Note: every value here is a machine-learned estimate of the named method's result; none was calculated or measured. Some random noise has been added.

In the case of Bi(0001) bonded to TaN-ended tungsten carbide-type TaN(10-11) with 11.9 C atoms per square nanometre in between (remark: not checked against measurements), the work of separation (relaxed separated slabs minus the joined interface, per unit area, with the impurity on its preferred side) from estimated r2SCAN is 0.00 J/m².
The binding energy (neutral pair relative to its separate neutral parts, positive if bound) obtained with estimated HSE06 for the 1NN complex of the Pt_Si substitutional defect with a single Si vacancy in SiGe, ordered as zinc blende (the real alloy is random) is about 2.4 eV.
Going by estimated r2SCAN, the interfacial dopant segregation energy for Te at a site normally held by Ge at the interface that Ge(001) forms with Sc3Si5 (remark: an idealized interface) should be -2.02 eV.
What does estimated r2SCAN give for the film-substrate work of separation (including relaxation, with the impurity remaining on the surface where it is more stable) of an overlayer of Au(001) on FeSi-type CoSi(110) with 12.3 O atoms per square nanometre at the buried interface (remark: not checked against measurements)? 0.7 J/m².
If estimated r2SCAN is used for the amorphous Ta0.7Ga0.3O2.2/Si(001) heterointerface hosting interstitial Pd (remark: an idealized interface; a learned potential made the glass), the resulting dopant segregation energy (best interface site relative to the semiconductor interior, negative if the interface is preferred) is -1.4 eV.
According to estimated r2SCAN, the segregation energy (best interface site versus semiconductor bulk, negative values favour pile-up) for an extra H atom between lattice sites at the buried interface of TaC-covered Ge(110) (remark: an idealized interface) equals about -0.8 eV.
